Estimates, from a fitted model

For each compound: ML-estimated thermal conductivity [W/(m K)]; ML-estimated melting temperature T_m [kelvins]; ML-estimated enthalpy of formation ΔH_f [eV/atom]; ML-estimated shear modulus [GPa]
Cs₂Zr₃OF₁₂: 1.1, 1100, -3.8, 21.6
SnTe₃: 3.6, 780, -0.17, 12.7
Al₄Fe₂O₉: 9, 1900, -2.9, 102
SrPbAuS₃F: 0.64, 1000, -1.3, 18.1
BaBiBrO₂: 1.1, 1300, -2.1, 19.1
SrMg₂As₂: 5.8, 1800, -1.1, 38.0
S₅Si: 3.0, 520, -0.41, 7.8
Fe₂O₇Ta₂: 3.1, 1900, -2.5, 70
Y₂ZrO₅: 4.3, 2600, -3.9, 75
LiYTe2: 1.7, 1600, -1.5, 20.8
ZrCrAgGeC: 4.8, 1600, -0.39, 76
BiOSbSe₂: 1.0, 960, -0.65, 24.2
KTaSe₃: 0.76, 1200, -1.1, 13.0
SePt: 11, 1500, -0.32, 27.2
CsGe₃: 2.2, 790, -0.19, 12.7
FeBi₂Te₄: 1.4, 870, -0.18, 15.4
CuCr₀.₈Sn₁.₂S₄: 1.2, 1200, -0.62, 32.8
Mn₀.₉₇Ga₀.₀₁₅Fe₀.₀₀₅Mg₀.₀₀₅CO₃: 4.4, 1300, -1.8, 47.3
Ir₂MoO₆: 11, 1800, -1.3, 85
Cu₃SiP₇: 3.9, 1200, -0.22, 55
AlCo₂Pt: 55, 1600, -0.47, 80
Ti₀.₈₈Tb₀.₁₂O₁.₉₂₆: 2.3, 1900, -3.4, 75
Na₁₄Te₄HgGe₅S₁₄: 0.65, 940, -0.9, 11.0
Ca₂.₉Er₁.₁Bi₃ [I-43d, no. 220]: 1.2, 1600, -1.0, 26.5
Cu₁₂Sb₄Se₁₃: 0.65, 870, -0.25, 12.3
RbNiCO₃F: 2.3, 1200, -1.9, 32.5
AgAsSeO: 0.69, 820, -0.54, 22.9
Dy3B4H3O12: 2.7, 1300, -2.9, 54
VBiSe2S8: 1.0, 700, -0.32, 10.5
Nd0.75Dy2.25Mg0.5SiS7: 0.9, 1600, -1.9, 34.1
Gd₂.₉₈Sr₀.₀₂Co₅O₁₂: 5.5, 2000, -2.3, 86
Y1.9La0.1SO2: 6.9, 2400, -3.7, 66